Machine-learning estimates, not calculations

Crystal  Symmetry  System  Theory  Remark  Result
HfO$_2$  Pca2$_1$, no. 29  Ta atom occupying a Hf lattice site complexed with an interstitial Cr atom (Ta$_{\mathrm{Hf}}$–Cr$_{\mathrm{i}}$)  ML-DFT-HSE06  shallow levels aren't counted  (-/2-) defect level below the bottom of the conduction band 0.95 eV
2H-MoS$_2$  P6$_3$/mmc, no. 194  Zr atom occupying a Mo lattice site complexed with an interstitial Li atom (Zr$_{\mathrm{Mo}}$–Li$_{\mathrm{i}}$)  ML-DFT-HSE06  -  E$_{bind}$ (Zr$_{\mathrm{Mo}}$′′ + Li$_{\mathrm{i}}^{•}$ ⇌ (Zr$_{\mathrm{Mo}}$-Li$_{\mathrm{i}}$)′, positive = bound) 0.82 eV
monoclinic ZrO$_2$  P2$_1$/c, no. 14  Ca atom occupying a Zr lattice site complexed with an interstitial C atom (Ca$_{\mathrm{Zr}}$–C$_{\mathrm{i}}$)  estimated DFT-HSE06  -  E$_{bind}$ (Ca$_{\mathrm{Zr}}$′′ + C$_{\mathrm{i}}^{••••}$ ⇌ (Ca$_{\mathrm{Zr}}$-C$_{\mathrm{i}}$)$^{••}$, positive = bound) 2.45 eV
β-SiC  -  Bi atom occupying a Si lattice site complexed with an interstitial vanadium atom  ML-DFT-HSE06  -  E$_{bind}$ (Bi$_{\mathrm{Si}}^{•}$ + vanadium$_{\mathrm{i}}^{•}$ ⇌ (Bi$_{\mathrm{Si}}$-vanadium$_{\mathrm{i}}$)$^{••}$, positive = bound) -0.25 eV
MgO  Fm$\bar{3}$m, no. 225  Ga atom occupying an O lattice site complexed with a Sc atom occupying a Mg lattice site (GaO–ScMg)  ML-DFT-HSE06  -  E$_{bind}$ (Ga$_{\mathrm{O}}^{×}$ + Sc$_{\mathrm{Mg}}^{•}$ ⇌ (Ga$_{\mathrm{O}}$-Sc$_{\mathrm{Mg}}$)$^{•}$, positive = bound) 0.39 eV
wurtzite AlN  P63mc  Ta on Al's site next to Zr on Al's site  ML-predicted DFT-HSE06  -  E$_{bind}$ (Ta$_{\mathrm{Al}}$′ + Zr$_{\mathrm{Al}}$′ ⇌ (Ta$_{\mathrm{Al}}$-Zr$_{\mathrm{Al}}$)′′, positive = bound) 1.49 eV
bixbyite In$_2$O$_3$  Ia$\bar{3}$, no. 206  Ca atom occupying an In lattice site complexed with a F atom occupying an O lattice site (CaIn–FO)  ML-DFT-HSE06  -  E$_{bind}$ (neutral defects, positive = bound) 2.72 eV
cubic diamond (C)  -  substitutional Au impurity complexed with a substitutional P impurity (AuC–PC)  surrogate DFT-HSE06  -  E$_{bind}$ (Au$_{\mathrm{C}}$′′ + P$_{\mathrm{C}}^{×}$ ⇌ (Au$_{\mathrm{C}}$-P$_{\mathrm{C}}$)′′, positive = bound) 3.77 eV